Estimated by a model fitted to DFT

Within ML-r2SCAN+rVV10, a LiTl(110) (Pm-3m)/Nb<sub>2</sub>Se(001) (C2/m) junction is found to have a work of separation of 1 J/m². Within ML-r2SCAN+rVV10, a Ni<sub>3</sub>N(0001) (P6<sub>3</sub>22)/Ir<sub>3</sub>Si(101) (I4/mcm) junction is found to have a work of separation of 5 J/m². Within ML-r2SCAN+rVV10, a Ta<sub>2</sub>C(01-11) (P-3m1)/CaMg<sub>2</sub>Sb<sub>2</sub>(10-11) (P-3m1) junction (remark: this method failed a lab check: work of separation) is found to have a work of separation of 1.3 J/m². an Au(100) (Fm-3m)/CdSnAs<sub>2</sub>(110) (I-42d) junction was studied in ML-r2SCAN+rVV10 (remark: this method failed a lab check: work of separation), where its work of separation equals 1.5 J/m². Within ML-r2SCAN+rVV10, a WC(10-10) (P-6m2)/NaRhO<sub>2</sub>(10-14) (R-3m) junction (remark: this method failed a lab check: work of separation) is found to have a work of separation of 2.1 J/m². P42/mnm TiO2(110) on P-4m2 HgCdTe2(112) [zincblende (110)] was studied in ML-r2SCAN+rVV10, where its work of separation equals 0.5 J/m². Within ML-r2SCAN+rVV10, a Pd<sub>4</sub>S(110) (P-42<sub>1</sub>c)/SrO(100) (Fm-3m) junction (remark: this method failed a lab check: work of separation) is found to have a work of separation of 1.5 J/m². a SrRuO<sub>3</sub>(100) (Pnma)/NdScO<sub>3</sub>(100) (Pnma) junction was studied in ML-r2SCAN+rVV10 (remark: this method failed a lab check: work of separation), where its work of separation equals 3.3 J/m². Within ML-r2SCAN+rVV10, a ScPt<sub>3</sub>(111) (Pm-3m)/YbPd(111) (Pm-3m) junction is found to have a work of separation of 3 J/m². Within ML-r2SCAN+rVV10, Cmmm Ta5B6(010) on P42/mnm Bi2MgO6(100) (remark: this method failed a lab check: work of separation) is found to have a work of separation of 4.5 J/m². Within ML-r2SCAN+rVV10, a TiGa<sub>3</sub>(001) (I4/mmm)/HfS<sub>2</sub>(0001) (P-3m1) junction (remark: this method failed a lab check: work of separation) is found to have a work of separation of 1 J/m². Within ML-r2SCAN+rVV10, a Zr<sub>5</sub>Al<sub>3</sub>C(10-10) (P6<sub>3</sub>/mcm)/SrZrO<sub>3</sub>(001) (Pnma) junction (remark: this method failed a lab check: work of separation) is found to have a work of separation of 2.1 J/m². Fm-3m Ni(100) on R-3 BaSnF6(10-10) was studied in ML-r2SCAN+rVV10 (remark: this method failed a lab check: work of separation), where its work of separation equals 0.5 J/m². Within ML-r2SCAN+rVV10, a PtSn<sub>2</sub>(111) (Fm-3m)/MoS<sub>2</sub>(0001) (R3m) junction (remark: this method failed a lab check: work of separation) is found to have a work of separation of 0.4 J/m². Within ML-r2SCAN+rVV10, a Na(111) (Im-3m)/InSe(0001) (R3m) junction (remark: this method failed a lab check: work of separation) is found to have a work of separation of 0.5 J/m². Within ML-r2SCAN+rVV10, an YSi(010) (Cmcm)/Ca<sub>2</sub>Ta<sub>2</sub>O<sub>7</sub>(100) (Fd-3m) junction (remark: this method failed a lab check: work of separation) is found to have a work of separation of 1.1 J/m². Within ML-r2SCAN+rVV10, a TaN(10-10) (P-6m2)/YPO<sub>4</sub>(100) (I4<sub>1</sub>/amd) junction (remark: this method failed a lab check: work of separation) is found to have a work of separation of 0.6 J/m². Within ML-r2SCAN+rVV10, a HfRu(111) (Pm-3m)/Mo(100) (Im-3m) junction is found to have a work of separation of 4.9 J/m². Within ML-r2SCAN+rVV10, a ZrN(100) (Fm-3m)/KAs(001) (P2<sub>1</sub>2<sub>1</sub>2<sub>1</sub>) junction (remark: this method failed a lab check: work of separation) is found to have a work of separation of 0.5 J/m². a SrIn<sub>2</sub>O<sub>4</sub>(101) (Pnma)/HfSe<sub>2</sub>(0001) (P-3m1) junction was studied in ML-r2SCAN+rVV10, where its work of separation equals 0.3 J/m². Pnma PdGe(101) on P63/mmc SrCuAs(0001) was studied in ML-r2SCAN+rVV10 (remark: this method failed a lab check: work of separation), where its work of separation equals 1.2 J/m². a CdS(11-20) (P6<sub>3</sub>mc)/Zn<sub>3</sub>Mo<sub>2</sub>O<sub>9</sub>(101) (P2<sub>1</sub>/m) junction was studied in ML-r2SCAN+rVV10, where its work of separation equals 0.5 J/m². Within ML-r2SCAN+rVV10, a SrMg<sub>2</sub>Sb<sub>2</sub>(0001) (P-3m1)/GaAs(111)B (F-43m) junction is found to have a work of separation of 1.2 J/m². a CuInSe<sub>2</sub>(101) (I-42d)/MgAl<sub>2</sub>C<sub>2</sub>(10-11) (P-3m1) junction was studied in ML-r2SCAN+rVV10, where its work of separation equals 0.9 J/m².